Machine-learning estimates, not calculations

When P63/mmc Ru(10-11) on Fm-3m PrN(100) is calculated with ML-r2SCAN+rVV10 (remark: this method failed a lab check: work of separation), the work of separation is 2.78 J/m². When a W (110) coating on wurtzite-structured GaN (112̄0) is calculated with ML-r2SCAN+rVV10 (remark: this method failed its lab check), the work of separation is 3.13 J/m². When I4/m Nb21S8(100) on Fm-3m CaO(100) is calculated with ML-r2SCAN+rVV10 (remark: this method failed a lab check: work of separation), the work of separation is 1.35 J/m². When P63/mmc MoSe2(0001) on R3m BaTiO3(11-20) is calculated with ML-r2SCAN+rVV10, the work of separation is 0.35 J/m². We ran ML-r2SCAN+rVV10 on C2/m Nb₂Se (001)/P4̄2₁m AgYTe₂ (101) (remark: this method failed a lab check: work of separation) and found that its work of separation is 0.72 J/m². We ran ML-r2SCAN+rVV10 on Fm3̄m Rh (110)/R3̄m NaYS₂ (0001) (remark: this method failed a lab check: work of separation) and found that its work of separation is 0.96 J/m². When Pm3̄m CsAu (110)/Fm3̄m CaS (100) is calculated with ML-r2SCAN+rVV10, the work of separation is 0.47 J/m². When a Pb (001) coating on valentinite-structured Sb₂O₃ (100) is calculated with ML-r2SCAN+rVV10 (remark: this method failed a lab check: a work of adhesion's change between two substrates), the work of separation is 0.22 J/m². We ran ML-r2SCAN+rVV10 on Cmc2₁ Si₂N₂O (100)/Pna2₁ MgSiN₂ (010) and found that its work of separation is 3.41 J/m². When Fm3̄m NbN (100)/Fm3̄m NdSb (100) is calculated with ML-r2SCAN+rVV10, the work of separation is 1.47 J/m². When P63/mcm Ti5Si3(10-10) on Pm-3n Nb3Sn(100) is calculated with ML-r2SCAN+rVV10, the work of separation is 3.9 J/m². We ran ML-r2SCAN+rVV10 on Cmmm Ta₅B₆ (010)/Pn3̄m SiC₂N₄ (110) (remark: this method failed a lab check: work of separation) and found that its work of separation is 0.82 J/m². We ran ML-r2SCAN+rVV10 on Im3̄m W (100)/Pmn2₁ Cu₂CdGeS₄ (010) (remark: this method failed a lab check: work of separation) and found that its work of separation is 3.01 J/m². We ran ML-r2SCAN+rVV10 on P6₄22 TaSi₂ (101̄0)/F4̄3m CuCl (110) (remark: this method failed a lab check: work of separation) and found that its work of separation is 1.93 J/m². When P-3m1 Ni2In3(10-10) on F-43m BN(111)A is calculated with ML-r2SCAN+rVV10 (remark: this method failed a lab check: work of separation), the work of separation is 2.13 J/m². We ran ML-r2SCAN+rVV10 on Pnma Ca3SiO(100) on Fm-3m NaI(100) and found that its work of separation is 0.42 J/m². When I4/mcm V₅Si₃ (110)/Amm2 BaTiO₃ (010) is calculated with ML-r2SCAN+rVV10 (remark: this method failed a lab check: work of separation), the work of separation is 1.88 J/m². We ran ML-r2SCAN+rVV10 on P6₃/mmc Hf (101̄1)/Fm3̄m Ac (110) and found that its work of separation is 2.19 J/m². When P63mc MgTe(11-20) on R-3 BiI3(01-12) is calculated with ML-r2SCAN+rVV10, the work of separation is 0.4 J/m². When P4/nmm ZrSiS(001) on P63/mmc Pt2B(0001) is calculated with ML-r2SCAN+rVV10, the work of separation is 1.65 J/m². We ran ML-r2SCAN+rVV10 on P63/mmc Ti2AlN(10-10) on Fm-3m Rh(110) and found that its work of separation is 3.36 J/m². When P6₃/mmc Nb₂GaC (0001)/I4/mmm Hf₃Te₂ (001) is calculated with ML-r2SCAN+rVV10, the work of separation is 2.04 J/m². When Fd-3m LaMg2(111) on P63/mmc MoTe2(0001) is calculated with ML-r2SCAN+rVV10 (remark: this method failed a lab check: work of separation), the work of separation is 1.14 J/m². When P6₃/m Nb₃Se₄ (112̄0)/Fm3̄m Rh (111) is calculated with ML-r2SCAN+rVV10, the work of separation is 1.97 J/m². We ran ML-r2SCAN+rVV10 on P6/mmm AlB₂ (0001)/Fd3̄m LaRu₂ (111) and found that its work of separation is 3.56 J/m². We ran ML-r2SCAN+rVV10 on R-3m B13C2(01-12) on Fm-3m K2O(110) (remark: this method failed a lab check: work of separation) and found that its work of separation is 1.48 J/m². When Pm3̄m VTc (110)/I4/mmm SrGa₄ (101) is calculated with ML-r2SCAN+rVV10, the work of separation is 3.39 J/m². We ran ML-r2SCAN+rVV10 on Pnnm CrB₄ (100)/Cmc2₁ Gd₃GaO₆ (110) (remark: this method failed a lab check: work of separation) and found that its work of separation is 2.35 J/m². We ran ML-r2SCAN+rVV10 on I4/mmm NbPd₃ (001)/Pm3̄m RbCaF₃ (100) (remark: this method failed a lab check: work of separation) and found that its work of separation is 1.02 J/m². We ran ML-r2SCAN+rVV10 on P2₁/c SrBiO₃ (011)/Pnma TcP₃ (100) and found that its work of separation is 1.73 J/m². We ran ML-r2SCAN+rVV10 on Fd3̄m Bi₂Ru₂O₇ (100)/P2₁/m Nb₂Se₃ (101̄) and found that its work of separation is 0.93 J/m². When Fm3̄m Ag (100)/P6₃/mmc MoS₂ (0001) is calculated with ML-r2SCAN+rVV10 (remark: this method failed a lab check: work of separation), the work of separation is 0.81 J/m².